Rough figures, taken from calculations and perturbed at random

* monoclinic HfO<sub>2</sub>, pair made of a substitutional In impurity at the Hf site and a substitutional Si impurity at the Hf site: approximate DFT-HSE06 (remark: some electrons of In_Hf–Si_Hf(-2) may be the host's own) binding energy for In<sub>Hf</sub>[-1] + Si<sub>Hf</sub>[-1] → (In<sub>Hf</sub>-Si<sub>Hf</sub>)[-2] (energy cost of separating the pair) 0.38 eV
* cubic GaP, pair made of a P vacancy defect and H at an interstitial site: approximate DFT-HSE06 (remark: v_P–H_i can rearrange into a lower defect; v_P can rearrange into a lower defect) binding energy for Vac<sub>P</sub>[+1] + H<sub>i</sub>[+1] → (Vac<sub>P</sub>-H<sub>i</sub>)[+2] (energy cost of separating the pair) 1.49 eV